Surrogate-model predictions

Task: estimate the ML-estimated r2SCAN+rVV10 result for Pt2Ge(10-10)/WSi2(101).
Answer: interface separation energy 3.4 J/m2

Task: estimate the ML-estimated r2SCAN+rVV10 result for In(101)/KMgF3(100) (remark: this method failed a lab check: work of separation).
Answer: interface separation energy 0.25 J/m2

Task: estimate the ML-estimated r2SCAN+rVV10 result for hexagonal NbN(10-10)/PdAs2(110).
Answer: interface separation energy 1.09 J/m2

Q: What does ML-estimated r2SCAN+rVV10 give for BaMoO3(100)/IrO2(110)?
A: The interface separation energy is 2.27 J/m2.